Estimates, from a fitted model

Yes — the room-temperature ML-estimated lattice thermal conductivity of BeSnAs$_2$ is 23.4 W m⁻¹ K⁻¹.